# A fitted model's guesses

We ran ML-r2SCAN on Lu6Au3F [Cmc21] and found that its plasma energy is 1.96 eV.